Estimates from a network trained on simulations for real and hypothetical materials:

[ML-r2SCAN, quasi-harmonic to first order] NbAcN2 in R3m: average linear CTE at room temperature (r2SCAN) = 6.8 ppm/K
[ML-r²SCAN] La in Al at 500 K: ΔG_seg at grain boundaries = -1.82 eV
[ML-r²SCAN] Zr3Bi2P2 in R-3m: bulk resistivity at room temperature = 52 μΩ-cm
[ML-r2SCAN+rVV10] amorphous Hf77Si12Ba11 oxide (remark: a learned potential made the glass): ρ = 8.01 g/cc
[ML-r²SCAN] La7Al8Cu8Te in I-42m: modulus of elasticity in shear = 30.1 GPa
[ML-r2SCANh] ordered Si0.4Ge0.6C in P42/m: ε(0) = 10.1
[ML-r²SCAN] AlGa3Cu4Se8 (103) surface in P-4: surface energy per unit area = 0.50 J m-2
[ML-r²SCAN] Ir2Sc3Si3 in C2/m: plasma energy ħω_p = 2.78 eV